According to ML-r²SCAN+U+rVV10, Co<sub>3</sub>H<sub>4</sub>N<sub>2</sub>O<sub>8</sub> (R-3m, rhombohedral) has an estimated smallest valence-to-conduction band separation at the same k-point of 2.05 eV.

At the ML-HSE06 level, lanthanum borate (Pna2<sub>1</sub>, orthorhombic) shows an estimated smallest valence-to-conduction band separation at the same k-point of 6.67 eV.

According to ML-HSE06, C<sub>16</sub>H<sub>14</sub> (C2/c, monoclinic) has an estimated smallest valence-to-conduction band separation at the same k-point of 4.67 eV.

According to ML-HSE06, ZnLu2H4O2 (P-3m1) has an estimated smallest valence-to-conduction band separation at the same k-point of 3.98 eV.